Rough figures, taken from calculations and perturbed at random

compound & system & method & remark & E$_{bind}$ (n-type limit, E$_F$ = E$_c$, positive if bound) [eV] \\
\hline
ferroelectric orthorhombic hafnium dioxide & Sc–Ti defect pair (Sc$_{Hf}$–Ti$_{Hf}$) & approximate HSE06 & some electrons of Sc_Hf–Ti_Hf(-6) may be the host's own; Sc_Hf–Ti_Hf(-6) may not be converged & 0.07 \\